# Machine-learning estimates for materials that may not exist (not first-principles results)

Pd2 Sc2 Si3 in Cmcm was studied in ML-r²SCAN, where its characteristic Debye temperature Θ equals 482 K. B2 Co1 Ni1 Sc1 in I-4m2 was studied in ML-r²SCAN, where its characteristic Debye temperature Θ equals 761 K. Fe1 Sn2 Zr6 in P-62m was studied in ML-r²SCAN, where its characteristic Debye temperature Θ equals 324 K. Within ML-r²SCAN, B4 Ge3 Mn1 V15 W1 in Pmm2 is found to have a characteristic Debye temperature Θ of 629 K. Al3 Hf2 Pt1 in R-3m was studied in ML-r²SCAN, where its characteristic Debye temperature Θ equals 407 K. Within ML-r²SCAN, In2 Mg2 Ni1 in C2/m is found to have a characteristic Debye temperature Θ of 237 K. Within ML-r²SCAN, Sr6LaSc2Be12Au9 in P-4m2 is found to have a characteristic Debye temperature Θ of 235 K. Within ML-r²SCAN, Au4 K2 S3 in Pmmn is found to have a characteristic Debye temperature Θ of 132 K. Y9Ti13Cr2Pt6Au3 in P-6m2 was studied in ML-r²SCAN, where its characteristic Debye temperature Θ equals 282 K. Within ML-r²SCAN, Au2 Ca3 P7 in R-3m is found to have a characteristic Debye temperature Θ of 312 K. Within ML-r²SCAN, Mg5 Sb1 Si1 in P4/mmm is found to have a characteristic Debye temperature Θ of 334 K. Within ML-r²SCAN, Ir5 V2 in C2/m is found to have a characteristic Debye temperature Θ of 447 K. Within ML-r²SCAN, In1 Mn1 N1 Sr2 in P4/mmm is found to have a characteristic Debye temperature Θ of 311 K. Within ML-r²SCAN, Al1 C1 Cu3 in Cmcm is found to have a characteristic Debye temperature Θ of 438 K. C4H8CuN4O8 in C2/c was studied in ML-r²SCAN+rVV10, where its characteristic Debye temperature Θ equals 378 K. Within ML-r²SCAN, K1 Pt1 Y1 Zr1 in F-43m is found to have a characteristic Debye temperature Θ of 189 K. LiMg30AlO32 in P4/mmm was studied in ML-r²SCAN, where its characteristic Debye temperature Θ equals 971 K. Au10 In1 Sb4 Sn1 in I422 was studied in ML-r²SCAN, where its characteristic Debye temperature Θ equals 142 K. Within ML-r²SCAN+U, Hf1 O8 Sn3 in Pmn21 is found to have a characteristic Debye temperature Θ of 518 K. ordered CaZr4Al1.5Ga0.5Ir6 in C2/m was studied in ML-r²SCAN, where its characteristic Debye temperature Θ equals 307 K. Within ML-r²SCAN, LaRh2In7 in I4/mmm is found to have a characteristic Debye temperature Θ of 249 K. Within ML-r²SCAN, Ba4V2O9 in P2/m is found to have a characteristic Debye temperature Θ of 310 K. Co2 Cr1 Cu1 Ir2 Ti2 in P-4m2 was studied in ML-r²SCAN, where its characteristic Debye temperature Θ equals 391 K. Er1 O12 Pr1 Se2 Y2 in Cc was studied in ML-r²SCAN+rVV10, where its characteristic Debye temperature Θ equals 472 K. As2 Mn2 Ni4 Y3 Zn1 in P4/mmm was studied in ML-r²SCAN, where its characteristic Debye temperature Θ equals 355 K. Dy1 Si2 Zr2 in I4/mmm was studied in ML-r²SCAN, where its characteristic Debye temperature Θ equals 373 K. Within ML-r²SCAN, Ir1 Rh1 Sn1 in P-62c is found to have a characteristic Debye temperature Θ of 311 K. Within ML-r²SCAN, Tm2Pt21Ge6 in Fm-3m is found to have a characteristic Debye temperature Θ of 220 K. Within ML-r²SCAN, ordered CaMg0.75Zn0.25 in Pm is found to have a characteristic Debye temperature Θ of 263 K. Ag1 Au1 Ga6 in P3 was studied in ML-r²SCAN, where its characteristic Debye temperature Θ equals 193 K. Within ML-r²SCAN, La2Sc2Al2Si3O3 in R-3 is found to have a characteristic Debye temperature Θ of 446 K. As1 Cr1 O5 Zn1 in Pnnm was studied in ML-r²SCAN, where its characteristic Debye temperature Θ equals 491 K.